Estimated by a model fitted to DFT

[ML-predicted r²SCAN+rVV10] Fm-3m VN(100) on Cmcm CaTi2O4(001): work of separation (WoS) = 1.97 J m-2
[ML-predicted r²SCAN+rVV10] tetragonal Sn(101) grown on tetragonal NbIr(100): work of separation (WoS) = 3.59 J m-2
[ML-predicted r²SCAN+rVV10] hexagonal Ti₂GaC(0001) grown on monoclinic ZrSe₃(001) (remark: this method failed a lab check: work of separation): work of separation (WoS) = 3.32 J m-2
[ML-predicted r²SCAN+rVV10] tetragonal RbAlF₄(001) grown on rhombohedral Ba₂NF(10-14): work of separation (WoS) = 0.22 J m-2
[ML-predicted r²SCAN+rVV10] Pnma GdGaO3(001) on P63/mmc LiO(11-20): work of separation (WoS) = 2.14 J m-2
[ML-predicted r²SCAN+rVV10] hexagonal NbAu₂(11-20) grown on hexagonal MoSe₂(0001) (remark: this method failed a lab check: work of separation): work of separation (WoS) = 1.17 J m-2
[ML-predicted r²SCAN+rVV10] cubic Li₂AgSb(100) grown on tetragonal Ba₂SnO₄(001): work of separation (WoS) = 0.84 J m-2
[ML-predicted r²SCAN+rVV10] rhombohedral PtCoO₂(01-12) grown on tetragonal ZnSnAs₂(110) (remark: this method failed a lab check: work of separation): work of separation (WoS) = 1.49 J m-2
[ML-predicted r²SCAN+rVV10] I4/mmm NbPd3(001) on R-3m Bi(0001): work of separation (WoS) = 1.43 J m-2
[ML-predicted r²SCAN+rVV10] cubic BaO(100) grown on cubic BeTe(100): work of separation (WoS) = 1.75 J m-2
[ML-predicted r²SCAN+rVV10] tetragonal ZrSiSe(001) grown on hexagonal Ni₃N(11-21): work of separation (WoS) = 1.25 J m-2
[ML-predicted r²SCAN+rVV10] hexagonal WB₂(0001) grown on cubic ZnSe(111)A (remark: this method failed a lab check: work of separation): work of separation (WoS) = 2.09 J m-2
[ML-predicted r²SCAN+rVV10] Cmcm ZrSi(010) on R3c BiAlO3(11-20) (remark: this method failed a lab check: work of separation): work of separation (WoS) = 1.82 J m-2
[ML-predicted r²SCAN+rVV10] R-3m Bi2Se3(0001) on P63/mmc Sc2O2S(0001): work of separation (WoS) = 0.25 J m-2
[ML-predicted r²SCAN+rVV10] hexagonal Os(0001) grown on hexagonal Nb₂GaC(10-10): work of separation (WoS) = 2.92 J m-2
[ML-predicted r²SCAN+rVV10] Pm-3m NdZn(111) on P63/mmc La(0001): work of separation (WoS) = 2.07 J m-2
[ML-predicted r²SCAN+rVV10] tetragonal TiAl(001) grown on InSe(0001) [P6₃/mmc] (remark: this method failed a lab check: work of separation): work of separation (WoS) = 2.71 J m-2
[ML-predicted r²SCAN+rVV10] cubic Rh₂P(111) grown on cubic Mo₃Al₂C(110): work of separation (WoS) = 3.84 J m-2
[ML-predicted r²SCAN+rVV10] P63mc Ru7B3(0001) on Im-3m Li(110): work of separation (WoS) = 3.08 J m-2
[ML-predicted r²SCAN+rVV10] Pm-3m MgAg(110) on Fm-3m CoSi2(111): work of separation (WoS) = 2.23 J m-2
[ML-predicted r²SCAN+rVV10] Cmcm YSi(010) on Pnma ThS2(001) (remark: this method failed a lab check: work of separation): work of separation (WoS) = 1.46 J m-2
[ML-predicted r²SCAN+rVV10] cubic SrMg(111) grown on tetragonal Pd₄Se(100): work of separation (WoS) = 3.5 J m-2
[ML-predicted r²SCAN+rVV10] cubic V(110) grown on tetragonal Nb₅Ge₃(110): work of separation (WoS) = 4.64 J m-2
[ML-predicted r²SCAN+rVV10] P63/mmc V2AlC(0001) on Cmcm TlI(001) (remark: this method failed a lab check: work of separation): work of separation (WoS) = 1.46 J m-2
[ML-predicted r²SCAN+rVV10] tetragonal NbAs(001) grown on tetragonal RuIn₃(001) (remark: this method failed a lab check: work of separation): work of separation (WoS) = 2.87 J m-2
[ML-predicted r²SCAN+rVV10] orthorhombic Pd₃Te₂(021) grown on TaN(10-11) [P-6m2]: work of separation (WoS) = 3.44 J m-2
[ML-predicted r²SCAN+rVV10] cubic GaSb(110) grown on SnSe(010) [Cmcm]: work of separation (WoS) = 0.32 J m-2
[ML-predicted r²SCAN+rVV10] rhombohedral La₄Ti₃O₁₂(10-14) grown on orthorhombic CaZrO₃(010): work of separation (WoS) = 1.62 J m-2
[ML-predicted r²SCAN+rVV10] R-3m Sb(0001) on P-3m1 CaZn2As2(10-11) (remark: this method failed a lab check: work of separation): work of separation (WoS) = 0.45 J m-2
[ML-predicted r²SCAN+rVV10] cubic RuAl(111) grown on hexagonal WSe₂(0001) (remark: this method failed a lab check: work of separation): work of separation (WoS) = 1.17 J m-2
[ML-predicted r²SCAN+rVV10] cubic LuMg(111) grown on cubic RbCl(110) (remark: this method failed a lab check: work of separation): work of separation (WoS) = 0.59 J m-2
[ML-predicted r²SCAN+rVV10] hexagonal LaGa₂(10-12) grown on cubic CsBr(110) (remark: this method failed a lab check: work of separation): work of separation (WoS) = 0.56 J m-2